Machine-learning estimates, not calculations

- Fm-3m Rb2PbCl6(111) on P42/nmc HfO2(101): ML-predicted r2SCAN+rVV10 separation work 0.46 J/m2
- LaGa₂(101̄2) on a Cr(110) substrate: ML-predicted r2SCAN+rVV10 separation work 2.82 J/m2
- Nb₂C(100) on a VB(010) substrate: ML-predicted r2SCAN+rVV10 separation work 4.88 J/m2
- Pm-3n Nb3Te(111) on Fm-3m CaF2(111): ML-predicted r2SCAN+rVV10 (remark: this method failed a lab check: work of separation) separation work 0.94 J/m2
- Na(110)/YAlO₃(001) interface: ML-predicted r2SCAN+rVV10 (remark: this method failed a lab check: a work of adhesion's change between two substrates) ideal work of separation (W_sep) 0.66 J/m2
- PtAl(100) on a GaAs(100) substrate: ML-predicted r2SCAN+rVV10 (remark: this method failed a lab check: work of separation) separation work 1.61 J/m2
- BaAg₅(0001) on a Nb₃Al₂C(100) substrate: ML-predicted r2SCAN+rVV10 separation work 2.37 J/m2
- P63/mmc C(0001) on Pm-3m SrZrO3(100): ML-predicted r2SCAN+rVV10 (remark: this method failed a lab check: work of separation) separation work 0.47 J/m2